Formula & Space group & Theory & Result \\
\hline
Mg3ZnO4 & P-43m & ML-r²SCAN shifted to the HSE06 gap & refractive index at 589 nm 1.72 \\
Sr3Co2O4Cl2 & I4/mmm & ML-r²SCAN+U shifted to the HSE06 gap & Abbe number Vd 25.6 \\